Estimated by a model fitted to DFT

| Formula | Space group | Case | Method | Result |
|---|---|---|---|---|
| monoclinic ZrO2 | - | 1NN complex of one C atom in an interstitial position with the H interstitial | ML-HSE06 | charge-neutral pair binding energy 2.52 eV |
| 4H-SiC | P63mc | nearest-neighbour pair of an interstitial Ni atom and one F atom in place of a host C atom | surrogate HSE06 | binding energy (positive if they attract) (F_C(0) + Ni_i(-1) → F_C–Ni_i(-1)) 2.26 eV |
| hexagonal La2O3 | - | substitutional Ga on the La sublattice next to interstitial Li | ML-HSE06 | binding energy of the pair in charge state +1 0.52 eV |
| diamond cubic Si | - | In_Si-Pd_Si complex | estimated HSE06 | association energy for In_Si(-1) + Pd_Si(0) → In_Si–Pd_Si(-1) 0.59 eV |
| monoclinic HfO2 | - | Ba on Hf's site next to a vacancy of Hf | ML-estimated HSE06 | binding energy of the pair in charge state -4 1.51 eV |
| cubic diamond (C) | - | Ga occupying one C site next to a single Ni atom replacing C | ML-predicted HSE06 | binding energy of the complex formed via Ga_C(-1) + Ni_C(0) → Ga_C–Ni_C(-1) 1.08 eV |
| beta-Si3N4 | P63/m | C on Si's site next to C on Si's site | surrogate HSE06 | binding energy of the complex formed via C_Si(-1) + C_Si(0) → C_Si–C_Si(-1) 1.15 eV |
| bixbyite In2O3 | Ia-3 | N interstitial and a single F atom replacing O side by side | estimated HSE06 | pair binding energy (F_O(+1) + N_i(+1) → F_O–N_i(+2)) -0.27 eV |